Approximate values: calculated results with some random noise added.

Q: What is the approximate HSE06 binding energy (neutral pair from neutral constituents, positive if bound) for the V$_\text{Ga}$–S$_\text{As}$ center in CuAu-I ordered GaInAs$_{2}$ (compositionally ordered alloy) (remark: S_As–v_Ga(0) may not be converged; v_Ga can rearrange into a lower defect)? A: 1.35 eV.
If approximate r2SCAN+rVV10 with HSE06 band edges is used for Sr$_{2}$PdO$_{3}$(101) covered by hafnium silicate (100), the resulting CBO (film relative to the substrate) is about 2.66 eV.
With exchange and correlation described by approximate r2SCAN+rVV10, the work of separation for zinc diphosphide (001) on top of c-BN(100) is 1.29 J m-2.
If you need the (0/−) CTL below the CBM for the Zr$_\text{Al}$–Mg$_\text{Al}$ center in α-Al$_{2}$O$_{3}$, approximate HSE06 gives 1.47 eV.
The value we adopt for the approximate r2SCAN+rVV10 with HSE06 band edges CBO (top layer relative to the bottom layer) of BiTeBr on In2Se3-tet is -1.4 eV.
The entry for Si vacancy in HfSiO4 (I41/amd) (remark: v_Si(0) can rearrange into a lower defect; v_Si can rearrange into a lower defect) records the approximate HSE06 metastable (+/0) CTL below the CBM as 6.5 eV.
Based on approximate r2SCAN, the lowest total energy found for defects 4.79 Å apart minus that of the nearest pair in the 0 charge state for the F$_\text{O}$–Al$_\text{Zr}$ center in ZrHfO$_{4}$ (Pc, compositionally ordered alloy) is estimated at about 0.42 eV.
For antimony occupying the nitrogen site at the boundary between the Al$_{0.25}$Ga$_{0.75}$N layer and the underlying GaN(0001) (2D concentration of 2.85×10¹⁴ atoms per cm²), the approximate HSE06 solute energy relative to the main interface site (substituted for N, second atomic layer on the GaN side) is about 0.04 eV.
Our approximate r2SCAN estimate of the lowest site segregation energy ΔE$_{seg}$ for Re in Cu at 650 K is about -0.48 eV.
For C_Si at the a-Ti$_{0.50}$Si$_{0.50}$/Si contact (plane 3, site 2, 4 Si neighbours, sample 26), the segregation energy E$_{seg}$ from the bulk expected from approximate HSE06+SOC is about -0.38 eV.
With the approximate r2SCAN functional, the band offset shift (In$_{0.5}$Ga$_{0.5}$As − InP) for the N-for-As or N-for-P substitution at the heterointerface of In$_{0.5}$Ga$_{0.5}$As on (001)-oriented InP (2D concentration of 0.72×10¹⁴ atoms per cm²) works out to about -0.02 eV.
Property: change in electron Schottky barrier height; system: As for Si in plane 1 (site 3, with 4 Ti and 2 Si as neighbours) at a contact of amorphous Ti0.50Si0.50 on Si, sample 14; approximate HSE06+SOC value: 0.03 eV.
For reference, the approximate r2SCAN ΔE$_{m}$ for 3D migration for Bi migration by the vacancy mechanism in Ge (Fd-3m, diamond-cubic, on Ge's site, paired with a vacancy of Ge, charge -2, unpaired electrons: 1) (remark: At the lowest form or the saddle a carrier is only weakly bound, and spreads over much of the supercell; The program warned of excitonic_instability at the lowest form or on the highest hop, so an electronic state may not be the lowest) is 1.88 eV.
[approximate HSE06] The migration energy in the (0 0 1) plane for Ge hopping between interstitial positions in bulk 2H-WSe$_{2}$ (q=0, unpaired electrons: 2) (remark: r2SCAN's barrier changed by -0.14 eV from the smaller supercell to the larger, so it may not be converged in the cell's size; If the spin changes on the way, to 0 unpaired electrons, the barrier in r2SCAN could be as low as 0.63 eV; If the spin changes on the way, to 0 unpaired electrons, the barrier in HSE06 could be as low as 0.56 eV) is 0.7 eV.
The value we adopt for the approximate HSE06 bulk-to-interface segregation energy ΔE$_{seg}$ (In$_{0.5}$Ga$_{0.5}$P bulk reference) of Mg_Al, Mg_Ga or Mg_In at the In$_{0.5}$Al$_{0.5}$P/In$_{0.5}$Ga$_{0.5}$P(001) interface (2D concentration of 1.55×10¹⁴ atoms per cm²) is 0.03 eV.
For reference, the approximate r2SCAN+rVV10 with HSE06 band edges VBO (bottom layer relative to the top layer) for the Mo$_{0.5}$W$_{0.5}$S$_{2}$/zirconium diselenide vdW heterojunction (remark: this method failed a lab check: barrier for holes) is about 0.11 eV.
For a system consisting of Ge migration by the interstitial mechanism in ZnSe (F-43m, zinc-blende, charge 0), the approximate r2SCAN ΔE$_{m}$ for 3D migration is about 0.7 eV.
